Values estimated by a neural network for materials that may not exist (not calculations)

AuZrTe4 (#10) by ML-r2SCAN+rVV10 -> interband part of Im ε(ω) at a photon energy of 5 eV 8.5